Estimated by a model fitted to DFT

formula; method; remark; work of separation [J m-2]
AlN (11-20) covered by MgAg (100); ML-predicted r2SCAN+rVV10; this method failed a lab check: work of separation; 1.67